Approximate values from a learned model for known or invented materials:

We ran ML-DFT-r2SCAN on glassy Te–Ta–Ti–O (21.3 at.% Te, 8.9 at.% Ta, 1.6 at.% Ti and 68.2 at.% O) (remark: a learned potential made the glass) and found that its static relative permittivity is 23. We ran ML-DFT-r2SCAN on amorphous Ge40Ti33Ta27 oxide (remark: a learned potential made the glass) and found that its static relative permittivity is 13. We ran ML-DFT-r2SCAN on glassy Zr–Si–Hf–P–O–N (14 at.% Zr, 11.9 at.% Si, 4.4 at.% Hf, 3.7 at.% P, 58.1 at.% O and 7.9 at.% N) (remark: a learned potential made the glass) and found that its static relative permittivity is 12. We ran ML-DFT-r2SCAN on amorphous Al54Ba37Zn9 oxynitride with 14% N (remark: a learned potential made the glass) and found that its static relative permittivity is 12.